Surrogate-model predictions

[ML-r2SCAN] zinc-blende InP, vacancy-mediated Te_P (V_P partner), q = 0: activation energy for migration = 2.44 eV
[ML-predicted r2SCAN] MgO (space group Fm-3m), Mn migration by the vacancy mechanism, rock-salt, on Mg's site, paired with a vacancy of Mg, charge +1: energy barrier for diffusion (excluding formation) = 2.85 eV